Calculated results with some random noise added

Crystal  Case  Functional  Transition level above valence band (+2/+1) [eV]
monoclinic HfO2  Mg on Hf's site next to N on O's site  approximate HSE06  1.66